Values estimated by a neural network for materials that may not exist (not first-principles results):

Within ML-r2SCAN+rVV10, Cs₃TmSb₂ (Pbca) is found to have a formation energy from the elements of -0.8 eV per atom. amorphous In₂O₃–Ga₂O₃–WO₃ (52.5 mol% In₂O₃, 16.9 mol% Ga₂O₃, 30.5 mol% WO₃) was studied in ML-r2SCAN with HSE06's shift (remark: a learned potential made the glass; this method failed a lab check), where its predicted E_g (Tauc) equals 3.3 eV. Within ML-r2SCAN+rVV10, bilayer Nb₃TeBr₇ (remark: this method failed a lab check) is found to have a work of separation of 0.25 J m-2. Within ML-r2SCAN+rVV10 on a learned potential's paths, magnesium diffusing interstitially in ordered Mg₀.₅Zn₀.₅Te (Pmc2₁) (ion charge: 2, path: the easiest) is found to have a barrier height for migration of 0.5 eV. Within ML-r²SCAN, La₂SnF₈ (C2/m) is found to have an effective mass of electrons of 3 mₑ. the cubic ScNiSb(110)/rhombohedral LaAlO₃(112̄0) heterojunction was studied in ML-r2SCAN+rVV10 with HSE06 band edges, where its valence band lineup (ScNiSb measured from LaAlO₃) equals 4.1 eV. Manganese on the mercury site (Mn_Hg) in ordered Hg₀.₅Cd₀.₂₅Zn₀.₂₅S (I4̄2m) was studied in ML-r2SCAN with HSE06 band edges (remark: further charges may be stable), where its (0/+1) level relative to the valence band maximum equals 0.2 eV. amorphous Si52Mg48 oxide was studied in ML-r²SCAN (remark: a learned potential made the glass), where its formation energy per atom (ΔE_f) equals -2.9 eV per atom.